Machine-learning estimates, not calculations

estimated HSE predicts that a Be–Li defect pair (Be$_{Hf}$–Li$_{Hf}$) in m-HfO$_{2}$ (remark: shallow levels aren't counted) has an ε(−3/−2) − E$_{v}$ of 1.88 eV.